Estimated by a model fitted to DFT

We ran ML-r2SCAN+rVV10 on tetragonal V3B2 (110) on top of α-Ge3N4 (10-10) (remark: this method failed a lab check: work of separation) and found that its ideal work of separation is 5.07 J m⁻².
When cubic MgPd (100) on top of tetragonal Mo5Si3 (100) is calculated with ML-r2SCAN+rVV10, the ideal work of separation is 3.76 J m⁻².
When I41/a SrMoO4(101) on Pmn21 Cu2CdSiSe4(010) is calculated with ML-r2SCAN+rVV10, the ideal work of separation is 0.39 J m⁻².
When trigonal Nd2O2S (0001) on top of orthorhombic SrCaSi (100) is calculated with ML-r2SCAN+rVV10, the ideal work of separation is 0.75 J m⁻².